Surrogate-model predictions

compound	system	theory	diffusion barrier [eV]
4H-SiC	As_int in charge state +1	estimated r2SCAN	2.44